Neither calculated nor measured, every value below is a machine-learned model's estimate of what the named method would find. Some random noise has been added.

For substitutional aluminum at the interface of Lu (hcp) on SiGe (110) (remark: an idealized interface), we find the estimated r²SCAN interface segregation energy (lowest-energy interface site minus semiconductor bulk site) to be about -1.5 eV.
Entry for the tellurium-on-Si substitution at an interface site in the a-Al0.6Ti0.4O1.7/Si (001) stack (remark: an idealized interface; a learned potential made the glass): estimated r²SCAN interfacial segregation energy (energy at the preferred interface site, taking the semiconductor interior as zero) = -1.2 eV.
Question: For interstitial copper at the interface between a-Lu0.8Ti0.2O1.6 and Si (001) (remark: an idealized interface; a learned potential made the glass), what is the segregation energy (final minus initial energy as the dopant leaves the semiconductor interior for the best interface site) in estimated r²SCAN? Answer: about -0.70 eV.
The estimated r²SCAN separation energy per unit area (after relaxation, impurity kept on the side that minimizes the energy) for the W (110)/V-terminated A15-structured V3Si (001) stack with boron impurities at 2.3e14 cm⁻² between the layers (remark: not checked against measurements) is 4.5 J/m2.
Checked the estimated HSE06 Eb (neutral pair from neutral constituents, energy cost of separating the pair) for a substitutional chromium impurity at the beryllium site paired with the gold interstitial in wurtzite beryllium oxide (P6_3mc, no. 186) and got about 4.8 eV.
The capture energy (drop in energy on adding one neutral interstitial to the neutral cluster) obtained with estimated HSE06 for the dopant-decorated vacancy Be4V in germanium after capturing the H_i defect is 1.9 eV.
For the total binding energy (fully separated minus clustered, neutral charge states throughout) of the AsSn3V cluster in diamond cubic Si (Fd-3m, #227), estimated HSE06 yields 4.4 eV.
With estimated r²SCAN, the relaxed adhesion energy (work per area to split the interface, minimized over which surface keeps the impurity) for the Sn (100)-on-β-YF3-structured YF3 (010) interface carrying boron at 1.17 monolayer coverage (remark: not checked against measurements) is 0.1 J/m2.
Property: pairing energy for neutral pair from neutral constituents (isolated defects minus complex); system: a W interstitial defect next to a Ta interstitial defect in hexagonal lanthana (P-3m1); estimated HSE06 value: 1.8 eV.
If estimated HSE06 is used for a vacancy whose nearest neighbours include three Se in Ge, the resulting total association energy (energy released when the vacancy and all dopants come together, all species neutral) is 6.5 eV.
We consider the vacancy-dopant cluster Ge3MgV in diamond cubic Si (Fd$\bar{3}$m), for which the estimated HSE06 vacancy-dopant cluster binding energy (amount by which the neutral cluster lies below all its isolated neutral parts) is 3.8 eV.
In the case of Rh (111)/delafossite-structured PtCoO2 (01-12) with an amount of fluorine equivalent to 0.17 ML between film and substrate (remark: this method has passed no lab check, and failed one on pairs that react), the work of separation from estimated r²SCAN+rVV10 is 2.5 J/m2.
With the estimated r²SCAN+rVV10 functional, the relaxed separation work (lower of the values for leaving the impurity on the film or on the substrate) for the Au (111)-on-TiSi2 (001) (C49 type) interface carrying 5.1 atoms/nm² of titanium (remark: this method has passed no lab check, and failed one on pairs that react) works out to 3.0 J/m2.
According to estimated HSE06, the association energy for neutral defects (energy cost of separating the pair) for the complex formed by a nitrogen interstitial and a scandium dopant on a silicon site (N_{i}–Sc_{Si}) in zinc-blende SiGe (F-43m, atomically ordered alloy) equals 1.7 eV.
The value we adopt for the estimated r²SCAN energy of segregation (dopant at the optimal interface site minus dopant in the semiconductor) of an interface between Ca5Ge3 and SiGe (110) containing arsenic substituting for Si (remark: an idealized interface) is -2.46 eV.
